# Values estimated by a neural network for possibly hypothetical materials (not calculations)

We ran ML-r²SCAN+rVV10 with HSE06 band edges on Zn(0001) on TiO2(101) (rutile structure) and found that its electron barrier is 0.37 eV.
We ran ML-DFT-HSE06 on amorphous Se55Te26Si19 (remark: a learned potential made the glass) and found that its predicted gap without tail states is 2.01 eV.
We ran ML-r²SCAN+rVV10 with HSE06 band edges on I-42m NiSi3P4(100) on P42/mnm SnO2(110), fit 2 and found that its valence offset (film less substrate) is 3.14 eV.
We ran ML-HSE06 + spin-orbit coupling on AlAs0.25Sb0.75/In0.375Al0.625As0.6875P0.3125 on GaSb(001) (remark: this method failed a lab check) and found that its hole barrier from the first layer into the second is 0.26 eV.
We ran ML-DFT-r2SCAN on an isolated Sc solute atom in Al (aluminium) (P6_3/mmc) and found that its heat of solution from its element is -1.16 eV.
When ordered Hf0.125Zr0.875O2 (P1) is calculated with ML-DFT-r2SCAN, the static dielectric constant is 22.1.
We ran ML-DFT-r2SCAN on Ba6La2Al4O15 (barium lanthanum aluminum oxide) (P2/c) and found that its electronic permittivity is 3.60.
When La2Pd4Sn3As (lanthanum palladium tin arsenide) (P-4m2) is calculated with ML-DFT-HSE06, the predicted band gap is 0.00 eV.
When monolayer WSi2N4 on Pt(111) is calculated with ML-r²SCAN+rVV10 with HSE06 band edges (remark: this method failed a lab check), the electron barrier is 1.98 eV.
When Sb3Ru on amorphous ZrO2 is calculated with ML-DFT-r2SCAN (remark: a learned potential made the glass; this method failed a lab check), the effective work function is 4.69 eV.
We ran ML-HSEsol on LaNbO4 (C2/c) and found that its static dielectric constant is 22.4.
When the (110) surface plane of A15 Cr3Ge is calculated with ML-DFT-r2SCAN, the work function is 4.33 eV.
We ran ML-DFT-r2SCAN on Sc2B2Al (Immm) and found that its shear modulus is 106 GPa.
We ran ML-r²SCAN+rVV10 on Ca3Al2As4 (calcium aluminum arsenide) (C2/c) and found that its mean linear thermal expansion at 300 K is 12.2 ppm/K.
We ran ML-r²SCAN+rVV10 on the (11-3) surface plane of K3SbBr6 (P2_1/c) and found that its ionization potential is 6.00 eV.
When Mn3V5Sn3PdO24 (P21) is calculated with ML-r²SCAN, quasi-harmonic to first order, the mean linear thermal expansion at 300 K by r2SCAN is 5.2 10⁻⁶/K.
We ran ML-DFT-r2SCAN on the (11-23) surface plane of YTaPbB3 (yttrium tantalum lead boride) (P-6m2) and found that its work function is 3.68 eV.
When a hexagonal La (0001)/InSe (0001) (P-6m2) Schottky contact, fit 2 is calculated with ML-r²SCAN+rVV10 with HSE06 band edges (remark: this method failed a lab check), the electron barrier is 0.69 eV.
When Y6Si2AsSe3 (C2/m) is calculated with ML-DFT-HSE06, the predicted band gap is 0.00 eV.
When BaSrTa2O7 (Immm) is calculated with ML-r²SCAN+rVV10, the hole mass is 2.45 m_e.
When Fr3Si4As4H7Os2 (P1) is calculated with ML-DFT-HSE06, the electronic permittivity is 5.64.
When Ta3Ni5H10Ir2 (P1) is calculated with ML-DFT-r2SCAN (remark: without LO-TO splitting), the highest zone-center phonon is 1649 cm-1.
We ran ML-HSE06 + spin-orbit coupling on In0.1875Ga0.8125Sb/Hg0.4375Mg0.5625Se on ZnTe(001) (remark: this method failed a lab check) and found that its hole barrier from the first layer into the second is 1.54 eV.
When ML Sb2Te3 on an Ag (111) electrode is calculated with ML-r²SCAN+rVV10 with HSE06 band edges (remark: this method failed a lab check), the electron barrier is -0.32 eV.
When amorphous Ta73Ni27 is calculated with ML-DFT-r2SCAN (remark: a learned potential made the glass), the density is 15.16 g/cm³.
We ran ML-r²SCAN with HSE06 band edges on H in an interstitial position (H(i)) in MgZnSeS (R3m) (under the most favorable growth conditions for the defect) (remark: further charges may be stable) and found that its formation energy with Fermi level in mid gap is 1.97 eV.
When the (001) surface plane of Sr2LaScAg2S6 (Pnma) is calculated with ML-r²SCAN+rVV10, the ionization potential is 5.30 eV.
We ran ML-r²SCAN+rVV10 on ZnIn2P2Te (Imm2) and found that its predicted band gap is 1.09 eV.
When amorphous SiO2-Al2O3-Y2O3 (molar ratio 71.8:15.4:12.8) is calculated with ML-DFT-r2SCAN (remark: a learned potential made the glass), the static dielectric constant is 7.20.
We ran an ML model of a dielectric-dependent hybrid + spin-orbit coupling on the Ba0.5Pb0.5TiO3–BaTiO3 heterointerface, coherently strained to (001)-oriented K0.5Na0.5NbO3 (remark: this method failed a lab check) and found that its hole barrier from the first layer into the second is 0.64 eV.
When Ta6WBi2 (P-62m) is calculated with ML-DFT-r2SCAN, the predicted band gap is 0.00 eV.
We ran ML-DFT-r2SCAN on Sm8Ti6GeO26 (P21) and found that its electronic permittivity is 4.97.